crystal & method & remark & result \\
\hline
interface of GaSb0.5As0.5 with In0.4375Al0.25Ga0.3125P on GaAs(001) & ML-HSE06+SOC & this method failed a lab check & conduction-band edge of In0.4375Al0.25Ga0.3125P above that of GaAs0.5Sb0.5 0.06 eV \\
In0.875Ga0.125As/AlAs0.4375P0.5625 on GaAs(001) & ML-HSE06+SOC & this method failed a lab check & conduction-band edge of AlAs0.4375P0.5625 above that of In0.875Ga0.125As 0.48 eV \\
interface of In0.3125Ga0.6875As0.75P0.25 with Ga0.8125Al0.1875As on GaAs(001) & ML-HSE06+SOC & this method failed a lab check & conduction-band edge of Al0.1875Ga0.8125As above that of In0.3125Ga0.6875As0.75P0.25 0.27 eV \\
interface of In0.6875Ga0.3125As0.25P0.75 with Ga0.6875In0.3125Sb on AlAs(001) & ML-HSE06+SOC & this method failed a lab check & conduction-band edge of In0.3125Ga0.6875Sb above that of In0.6875Ga0.3125As0.25P0.75 0.14 eV \\
interface of InN with AlN on GaN(0001) & ML-HSE06+SOC & this method failed a lab check & conduction-band edge of AlN above that of InN 1.72 eV \\
interface of Ga0.0625Al0.9375Sb with In0.5Al0.5As0.9375Sb0.0625 on GaSb(001) & ML-HSE06+SOC & this method failed a lab check & conduction-band edge of In0.5Al0.5As0.9375Sb0.0625 above that of Al0.9375Ga0.0625Sb -0.83 eV \\
interface of In0.1875Al0.0625Ga0.75As with Cd0.4375Mg0.5625S0.625Se0.375 on InP(110) & ML-HSE06+SOC & this method failed a lab check & conduction-band edge of Cd0.4375Mg0.5625S0.625Se0.375 above that of In0.1875Al0.0625Ga0.75As 0.43 eV \\
interface of Ga0.9375In0.0625As with Zn0.5625Cd0.4375S0.3125Se0.6875 on GaP(001) & ML-HSE06+SOC & this method failed a lab check & conduction-band edge of Zn0.5625Cd0.4375S0.3125Se0.6875 above that of In0.0625Ga0.9375As -0.31 eV \\
In0.375Al0.4375Ga0.1875As/In0.1875Ga0.8125P on InP(001) & ML-HSE06+SOC & this method failed a lab check & conduction-band edge of In0.1875Ga0.8125P above that of In0.375Al0.4375Ga0.1875As 0.03 eV \\
interface of Al0.8125In0.1875As with Al0.6875Ga0.3125As0.6875Sb0.3125 on GaAs(001) & ML-HSE06+SOC & this method failed a lab check & conduction-band edge of Al0.6875Ga0.3125As0.6875Sb0.3125 above that of In0.1875Al0.8125As 0.06 eV \\
interface of CdTe0.5Se0.5 with CdS0.1875Se0.0625Te0.75 on Hg0.25Mg0.75Te(001) & ML-HSE06+SOC & this method failed a lab check & conduction-band edge of CdS0.1875Se0.0625Te0.75 above that of CdSe0.5Te0.5 0.11 eV \\
interface of In0.1875Al0.8125As0.6875P0.3125 with GaP0.8125As0.1875 on GaAs(001) & ML-HSE06+SOC & this method failed a lab check & conduction-band edge of GaAs0.1875P0.8125 above that of In0.1875Al0.8125As0.6875P0.3125 0.00 eV \\